Rough figures, taken from calculations and perturbed at random.

Result for the S_O-N_O associate in α-quartz silica (P3_221, trigonal), approximate PBE0 level, (0/1-) CTL above the VBM: about 3.51 eV.
The approximate HSE number for the barrier to migration along the (0 0 1) plane of As migration by the vacancy mechanism in BN (P63/mmc, hexagonal, on N's site, paired with a vacancy of N, charge +1) is 5.34 eV.
The approximate r²SCAN value of the ΔE_seg (bulk Si → interface) for Pb substituting for Ge or Si at the Si0.75Ge0.25/Si(110) heterointerface (1.19×10¹⁴ per cm²) (remark: the alloy is an ordered stand-in) is -0.08 eV.
At the approximate HSE level, the metastable (1-/2-) CTL below the CBM for the point defect O_i in bixbyite indium oxide (Ia-3, cubic) is about 0.66 eV.
Property: change in n-type Schottky barrier height; system: substitutional Ga on Si site 4 (2 Ti and 4 Si neighbors) in layer 2 of the a-Ti0.50Si0.50/Si interface (sample 9); approximate r²SCAN (VASP, relaxed) value: about 0.07 eV.
Evaluating the Ec − EF at the interface for hexagonal WN(10-10)/hexagonal InN(10-10) (remark: this method failed a lab check: a barrier's change between two metals on one substrate) with approximate r²SCAN+rVV10 with HSE06 band edges gives about -1.2 eV.
Approximate HSE predicts the (2-/4-) CTL below the CBM for the Vac_Si-Sn_Si associate in α-quartz silica (remark: Sn_Si–v_Si(-2) can rearrange into a lower defect; Sn_Si–v_Si(-2) may not be converged; Sn_Si–v_Si(-4) may not be converged; Sn_Si–v_Si can rearrange into a lower defect) to be 2.04 eV.
Property: 3D migration barrier; system: interstitial vanadium diffusion in diamond-cubic carbon (Fd-3m, cubic, 1+ charge state); approximate HSE value: about 3.23 eV.
For the metastable (0/1-) CTL above the VBM of the Sr_Hf-C_O associate in monoclinic hafnium oxide, approximate r²SCAN yields about 2.77 eV.
As for beryllium occupying the germanium site at the interface of GaAs grown on (001)-oriented germanium (1.55×10¹⁴ per cm²), the E(Ge site, 2nd atomic layer of Ge) − E(main interface site) with approximate r²SCAN comes out at 0.69 eV.
Modelling CdPSe3 on MoS2 with approximate r²SCAN+rVV10 with HSE06 band edges, one finds that the conduction band offset (CdPSe3 relative to MoS2) is 0.75 eV.
Property: E_bind (energy cost of separating the pair) for neutral pair from neutral constituents; system: Ga on As's site next to a vacancy of As in zinc-blende GaAs (F-43m) (remark: Ga_As–v_As can rearrange into a lower defect; v_As can rearrange into a lower defect); approximate HSE value: about 1.16 eV.
Question: For N on O's site next to Sc on Hf's site in monoclinic HfO2 (P21/c), what is the lowest total energy found for defects 4.02 Å apart minus that of the nearest pair in the -2 charge state in approximate r²SCAN? Answer: about -0.13 eV.
Note that the approximate HSE E_bind (energy cost of separating the pair) for neutral pair from neutral constituents for the H_i-Zn_Ga associate in hexagonal gallium nitride is about 3.67 eV.
The approximate HSE06 + SOC prediction for the ΔE_seg (bulk reference) of sample 6 of the contact of amorphous Ti0.50Si0.50 on silicon with Si replaced by B at plane 4, site 1 (4 Si neighbours) is -1.2 eV.
The approximate PBE0 number for the metastable (5+/4+) CTL above the VBM of C on O's site next to Hf on Ga's site in β-Ga2O3 (C2/m) (remark: C_O–Hf_Ga(+5) may not be converged; the host may rearrange around C_O–Hf_Ga(+5)) is 1.8 eV.
For a system consisting of P substituting for Si in atomic plane 3 of the interface between amorphous Ti0.50(Si,Ge)0.50 and Si0.5Ge0.5 (site 1, coordinated by 2 Ge and 2 Si, sample 1), the approximate HSE06 + SOC change in n-type Schottky barrier height is about -0.49 eV.
Approximate HSE predicts the ΔE_seg (bulk Si → interface) for S incorporated on Ge or Si sites at the boundary between the Ge layer and the underlying Si(110) (1.59×10¹⁴ per cm²) to be -0.4 eV.
